Estimated by a model fitted to DFT

We ran surrogate HSE06 on the oxygen vacancy paired with interstitial lithium in m-HfO2 (remark: shallow levels aren't counted) and found that its depth of the +1/0 level below the CBM is 0.93 eV. We ran ML-predicted HSE06 on the nearest-neighbour configuration of an interstitial O atom and Mg substituting for Si in α-quartz SiO2 (remark: shallow levels aren't counted) and found that its +1/0 transition level relative to the CBM (downward) is 6.41 eV.